* amorphous Si-Al-Sc-Sr-O (cation ratio Si:Al:Sc:Sr = 33:29:24:14): ML-HSE06 (remark: a learned potential made the glass) estimated gap with tail states 5.5 eV
* monolayer GaSe on Mo(100): ML-r2SCAN+rVV10 with HSE06 band edges (remark: this method failed a lab check) electron barrier 1.6 eV
* Sc2PdCuGa4 (Amm2): ML-r2SCAN plasma frequency 3.5 eV
* CoNi6Pd (100) (Fm-3m): ML-r2SCAN surface energy 2.3 J/m2
* amorphous Si/La-doped HfO2 (9 cation % Si and 8 cation % La): ML-r2SCAN+rVV10 (remark: a learned potential made the glass) density 8.6 g/cm³
* Ba4SrCu5O11 (P2): ML-r2SCANh formation energy -1.8 eV/atom
* Cr3Ga/Si (111) contact, with segregated Al: ML-r2SCAN interface energy 0.8 J/m²
* LiLuTi2O6 (R3): ML-r2SCAN shear modulus 72 GPa
* Ti2NbRu3 (P4/mmm): ML-r2SCAN formation energy -0.6 eV/atom
* amorphous Zr-Ga-Zn-O (cation ratio Zr:Ga:Zn = 41:40:19): ML-r2SCAN (remark: a learned potential made the glass) static dielectric constant 17
* AgYSe2 (102) (I-42d), from the bulk band edges: ML-HSE06 ionization energy 6.3 eV
* TiNiGa/GaSb (100) contact: ML-r2SCAN with HSE06 band edges (remark: this method failed a lab check) electron barrier 0.4 eV